| compound | space group | functional | result |
|---|---|---|---|
| In$_{4}$GeS$_{7}$ | #7 | ML-r2SCAN shifted to the HSE06 gap | onset of direct absorption at 10 per μm 3.37 eV |
| KNaSbCl$_{6}$ | #163 | ML-r2SCAN+rVV10 shifted to the HSE06 gap | refractive index at 589 nm (across c) 1.85 |
| K$_{6}$TeS$_{2}$ | #157 | ML-r2SCAN+rVV10 | volume 35.4 Å³ per atom |
| PtAu$_{3}$Y$_{2}$ | #25 | ML-DFT (r2SCAN) | hydrostatic bulk modulus 103 GPa |